Learned estimates of DFT results for possibly hypothetical materials (not first-principles results).

The (001) surface of Al9Ag (space group Pmmm) was studied in an ML model of the study of adsorption in HSE06 (starting from r²SCAN's structures), where its ΔE_ads(H2O) at the HSE06 level equals -0.27 eV.
The (111) surface of Ga1 Mg3 (space group Pm-3m, #221) was studied in ML-BEEF-vdW, on RPBE's structures, where its H adsorption energy (BEEF-vdW) equals -0.09 eV.
The (112) surface of Cu1 Mg3 O4 (space group I4/mmm, #139) was studied in ML-RPBE, where its ΔE_OH* (RPBE) equals 0.07 eV.
The (11-23) surface of In3 Ir1 Mg3 (space group P63/mmc, #194) was studied in ML-RPBE, where its O adsorption energy (RPBE) equals -0.82 eV.